{"compound": "orthorhombic CoNi3P4Zr14", "space_group": "Imm2, orthorhombic", "method": "ML-r2SCAN", "bulk modulus [GPa]": 138}
{"compound": "LiZnAsO4", "space_group": "P21/c", "system": "at 300 K", "method": "ML-r2SCAN", "lattice contribution to thermal conductivity in the isotopically pure limit [W m-1 K-1]": 4}
{"compound": "a-GaGeTe (atomic ratio Ga:Ge:Te = 24:21:55)", "method": "ML-r²SCAN+rVV10", "remark": "a learned potential made the glass", "gravimetric density [g/cm3]": 5.4}
{"compound": "Sr4N2O9", "space_group": "P21/c", "method": "ML-r2SCAN", "hole effective mass [m_0]": 20}